These calculated values have been blurred a little, so none is exact

monoclinic HfO2 (space group P21/c), Nb replacing a Hf atom
functional: approximate HSE06
E(+1/0) − E_VBM: 3.95 eV